Machine-learning estimates, not calculations

crystal, symmetry, system, method, remark, (4+/3+) thermodynamic transition level above the valence band edge [eV]
monoclinic HfO2, P21/c, N on O's site next to Sc on Hf's site, estimated HSE06, shallow levels aren't counted, 0.75